Estimated by a model fitted to DFT

estimated DFT-HSE06 predicts that an arsenic–selenium defect pair (As_O–Se_O) in α-Al₂O₃ has a binding energy of the complex ((As_O–Se_O)⁺³ from As_O⁺² + Se_O⁺¹, isolated defects minus complex) of 1.49 eV.